Approximate values from a learned model for materials that may not exist (not calculations)

Task: estimate the ML-DFT (r2SCAN) result for KRbVWO6 (Immm).
Answer: plasma frequency 2.32 eV

Q: What does ML-hybrid DFT (HSE06) give for KAc2NbO6 (P2_1/c)?
A: The electronic permittivity is 3.85.